Machine-learning estimates, not calculations

{"formula": "diamond cubic Si", "case": "nearest-neighbour configuration of Cu at an interstitial site and a single Te atom replacing Si", "xc": "estimated HSE06", "binding energy (attraction positive) for Te_Si(0) + Cu_i(+1) → Te_Si–Cu_i(+1) [eV]": 0.59}
{"formula": "diamond", "case": "C-site Ti with an adjacent C vacancy in the -1 charge state", "xc": "estimated r2SCAN", "energy barrier for diffusion (excluding formation) [eV]": 7.77}
{"formula": "HfO2", "sg": "Pca21", "case": "Ni_i-O_i complex", "xc": "ML-estimated HSE06", "remark": "shallow levels aren't counted", "-1/-2 thermodynamic level (from VBM) [eV]": 3.54}
{"formula": "4H-SiC", "case": "Ga_C-P_Si complex", "xc": "ML-estimated HSE06", "remark": "shallow levels aren't counted", "charge transition level (+2/+1) below the conduction band minimum [eV]": 3.05}
{"formula": "wurtzite BeO", "case": "Lu_Be-H_i complex", "xc": "ML-estimated HSE06", "remark": "shallow levels aren't counted", "thermodynamic charge transition level (+2/0) from the valence band [eV]": 4.37}
{"formula": "theta-Al₂O₃", "sg": "C2/m", "case": "F interstitial adjacent to a vanadium interstitial", "xc": "ML-predicted hybrid DFT (HSE06)", "remark": "shallow levels aren't counted", "(-/0) acceptor level above the valence band [eV]": 5.75}
{"formula": "rutile SnO2", "case": "one Ba atom in place of a host Sn atom in the first coordination shell of the Mg-on-Sn substitution", "xc": "ML-HSE06", "remark": "shallow levels aren't counted", "thermodynamic charge transition level (-3/-4) from the valence band [eV]": 2.72}
{"formula": "B1 MgO", "case": "interstitial C with the Li_i defect as its nearest neighbour", "xc": "ML-estimated HSE06", "binding energy with pair and constituents neutral [eV]": 2.77}
{"formula": "crystalline InGaZnO4, with Ga and Zn ordered in rows", "case": "Co interstitial [+3]", "xc": "ML-estimated r2SCAN", "kinetic barrier to long-range diffusion [eV]": 1.44}
{"formula": "Ir", "sg": "Fm-3m", "case": "vacancy-mediated Li diffusion, fcc, on Ir's site, paired with a vacancy of Ir", "xc": "surrogate r2SCAN", "migration barrier [eV]": 1.96}
{"formula": "rutile TiO2", "sg": "P42/mnm", "case": "nearest-neighbour configuration of P occupying one O site and an interstitial C atom", "xc": "ML-estimated HSE06", "binding energy of the 0 complex [eV]": 0.78}
{"formula": "GaAs", "case": "vacancy-mediated Cd_Ga (V_Ga partner) with charge -4, zinc-blende", "xc": "estimated HSE06", "migration enthalpy [eV]": 1.93}
{"formula": "wurtzite AlN", "case": "Mg on Al's site next to Se on N's site", "xc": "estimated HSE06", "complex binding energy with E_F at the conduction band's bottom [eV]": 0.51}
{"formula": "tetragonal SrTiO3", "sg": "I4/mcm", "case": "Be_Sr-Na_Sr complex", "xc": "ML-estimated HSE06", "binding energy in the neutral charge state [eV]": 0.12}
{"formula": "β-Si3N4", "sg": "P63/m", "case": "Ca at a site normally held by Si and C occupying one N site side by side", "xc": "estimated HSE06", "remark": "shallow levels aren't counted", "+2/+1 thermodynamic level below the CBM [eV]": 5.02}
{"formula": "bixbyite In2O3", "case": "substitutional Ag on the In site as a nearest neighbour of Cu substituting for In", "xc": "estimated HSE06", "binding energy associated with Ag_In(-2) + Cu_In(-1) → Ag_In–Cu_In(-3) [eV]": -0.33}
{"formula": "CdTe", "sg": "F-43m", "case": "S migration by the vacancy mechanism, zinc-blende, on Te's site, paired with a vacancy of Te, charge -2", "xc": "surrogate r2SCAN", "migration barrier [eV]": 1.82}
{"formula": "bulk 2H-MoS2", "case": "C_Mo-Mg_Mo pair", "xc": "estimated HSE06", "remark": "shallow levels aren't counted", "transition level above valence band (-1/-2) [eV]": 0.61}
{"formula": "monoclinic ZrO2", "case": "complex of Ti substituting for Zr and a single Nb atom replacing Zr at nearest-neighbour separation", "xc": "ML-estimated HSE06", "remark": "shallow levels aren't counted", "+1/0 level relative to the VBM [eV]": 3.52}
{"formula": "zinc-blende ZnS", "case": "1NN complex of Na at an interstitial site with a single Al atom replacing Zn", "xc": "surrogate HSE06", "binding energy in the neutral charge state [eV]": -0.3}
{"formula": "wurtzite GaN", "sg": "P63mc", "case": "nearest-neighbour pair of Sc occupying one Ga site and Ca on the Ga sublattice", "xc": "ML-estimated HSE06", "remark": "shallow levels aren't counted", "thermodynamic charge transition level (0/-1) from the valence band [eV]": 0.52}
{"formula": "A-La2O3", "case": "Ti on the La sublattice adjacent to the P_La substitutional defect", "xc": "ML-estimated HSE06", "remark": "shallow levels aren't counted", "transition level above valence band (-2/-3) [eV]": 4.47}
{"formula": "α-quartz SiO2", "case": "1NN complex of interstitial Li with the Sb-on-Si substitution", "xc": "ML-HSE06", "reaction energy gain for Sb_Si(-1) + Li_i(-1) → Sb_Si–Li_i(-2) [eV]": 1.03}
{"formula": "bulk hexagonal BN", "case": "one Zr atom in place of a host B atom in the first coordination shell of a single B atom replacing N", "xc": "ML-predicted HSE06", "remark": "shallow levels aren't counted", "transition level for +1/0 relative to the VBM [eV]": 2.05}